Surrogate-model predictions

Q: What does estimated r²SCAN+rVV10 give for NiMnSb(100) deposited on Fe₃Al(110)?
A: The ideal work of separation is 3.3 J m⁻².

Task: estimate the estimated r²SCAN+rVV10 result for Mo₂N(100) deposited on Ag₂ZnSiS₄(010) (remark: this method failed a lab check: work of separation).
Answer: ideal work of separation 1.4 J m⁻²

Task: estimate the estimated r²SCAN+rVV10 result for Fm-3m DyH2(110) on Ia-3 Y2O3(110) (remark: this method failed a lab check: work of separation).
Answer: ideal work of separation 1.8 J m⁻²

Task: estimate the estimated r²SCAN+rVV10 result for Ru₅Si₃(100) deposited on TaN(112̄0) [P6̄m2].
Answer: ideal work of separation 4.2 J m⁻²